ML-HSE06 gives LiBeBO3 (P21/c, #14) a low-frequency dielectric constant of 6.15.
ML-PBE0 predicts that Mg2Al2O5 (P2/m, #10) has a low-frequency dielectric constant of 9.0.